Output of a DFT surrogate for real and hypothetical materials (not simulated directly):

Compound & Symmetry & Case & Functional & Remark & Result \\
\hline
tetragonal Be2GeSiAs4 & I-4 & neutral Be vacancy (V(Be)), in the beryllium-rich limit & ML-r2SCAN meta-GGA & - & formation energy 2.74 eV \\
ML α-In2Se3 (octahedral In down)/NbC(100) interface & - & - & ML-r²SCAN+rVV10 & - & rigid work of separation 0.87 J/m2 \\
tetragonal CaSr2F6 & I4/mmm & - & ML-r²SCAN+rVV10 & - & K0 83 GPa \\
tetragonal Pt6NiW & I4/mmm & paired Pt-on-Ni and Ni-on-Pt antisites, charge: 0 & ML-r2SCAN meta-GGA & - & energy required to interchange two atoms on nearby lattice sites 0.12 eV \\
Sr8Mg2P6Se & P-421m & - & ML-r²SCAN+rVV10 & - & conduction-band effective mass 0.50 m_0 \\
tetragonal Au2V2Nb & I4/mmm & - & ML-DFT (PBEsol) & - & estimated band gap Eg 0.00 eV \\
amorphous Al63Au32P5 oxide & - & - & ML-r2SCAN meta-GGA & a learned potential made the glass & εs 10.0 \\
Y4Co3Zn & Pmm2 & - & ML-r2SCAN meta-GGA & - & shear modulus μ 24.9 GPa \\
tetragonal Bi4TaTi4 & I4/m & - & ML-DFT (PBEsol) & - & estimated band gap Eg 0.00 eV \\
amorphous S0.37Se0.27Si0.25Ge0.11 & - & - & ML-r²SCAN+D3 & a learned potential made the glass & per-atom formation energy -0.43 eV per atom \\
Ba0.5Pb0.5TiO3/NaSbO3 interface, coherently strained to (001)-oriented LSAT & - & - & an ML model of a dielectric-dependent hybrid+SOC & this method failed a lab check & band offset VBM(Ba0.5Pb0.5TiO3) − VBM(NaSbO3) 2.06 eV \\
amorphous Se79Ta17Ti4 oxide & - & - & an ML model of a learned potential & - & density ρ 4.29 g cm⁻³ \\
cubic Pt7Ni & Fm-3m & - & ML-r2SCAN meta-GGA & without LO-TO splitting & highest-frequency Γ mode without LO–TO splitting 199 cm^-1 \\
monoclinic Sr2GeO4 (strontium orthogermanate) & P2_1/c & - & ML-r2SCAN meta-GGA & - & conduction-band effective mass 0.42 m_0 \\
amorphous Se0.67Ga0.17Te0.16 & - & - & ML-r²SCAN+D3 & a learned potential made the glass & per-atom formation energy -0.19 eV per atom \\
hexagonal ZrB2(10-11) contact to cubic In2O3(110) & - & - & ML-r²SCAN+rVV10 with HSE06 band edges & this method failed a lab check & n-type barrier height -0.39 eV \\